Rough figures, taken from calculations and perturbed at random.

Approximate r²SCAN puts the migration barrier (within the (0 0 1) plane) for vacancy-mediated indium diffusion on the zinc sublattice in ZnO (q = -1) at 1.3 eV.
For interstitial gold diffusion in ordered crystalline InGaZnO4 (q = +1) (remark: r2SCAN's barrier changed by +0.31 eV from the smaller supercell to the larger, so it may not be converged in the cell's size), the migration barrier (along [0 1 0]) expected from approximate HSE06 is 1.33 eV.
The predicted migration barrier (in all three dimensions) for interstitial aluminum diffusion in ZnTe (q = +1), using approximate HSE06, is 1.1 eV.
The approximate HSE06 value of the migration barrier (along [1 0 1]) for Ta migration by the interstitial mechanism in ZrO2 (P21/c, monoclinic, charge +5) (remark: The lowest form's or the saddle's largest moves, in the smaller cell and then in HSE06, add up to over 0.8 Å, so HSE06's value is less sure) is about 1.89 eV.
Q: What is the approximate r²SCAN migration barrier (in all three dimensions) for vacancy-mediated magnesium diffusion on the tungsten sublattice in W? A: about 1.78 eV.
The value we adopt for the approximate HSE06 migration barrier (in all three dimensions) of interstitial tungsten diffusion in Si (q = 0) (remark: At the highest saddle the closed shell isn't the lowest electronic state; If the spin changes on the way, to 2 unpaired electrons, the barrier in r2SCAN could be as low as 2.33 eV; If the spin changes on the way, to 2 unpaired electrons, the barrier in HSE06 could be as low as 2.27 eV; If the spin changes on the way, to 4 unpaired electrons, the barrier in r2SCAN in the smaller cell could be as low as 2.49 eV) is about 2.89 eV.
The table lists the approximate HSE06 migration barrier (in all three dimensions) for Ar migration by the interstitial mechanism in InP (F-43m, zinc-blende, charge 0) as about 1.41 eV.
